Surrogate-model predictions

crystal  theory  remark  work of separation W$_{sep}$ [J/m²]
cubic Nb (110)/tetragonal SrNb$_4$O$_6$ (001) stack  ML-predicted r2SCAN+rVV10  -  2.08
cubic TaIr$_3$ (100)/cubic SrO (100) stack  ML-predicted r2SCAN+rVV10  this method failed a lab check: work of separation  1.21
I4/mcm CoSn2(101) on P63/m Ba4Ta2O9(10-10)  ML-predicted r2SCAN+rVV10  this method failed a lab check: work of separation  0.38
cubic Nb (110)/tetragonal AgAlSe$_2$ (110) stack  ML-predicted r2SCAN+rVV10  this method failed a lab check: work of separation  2.41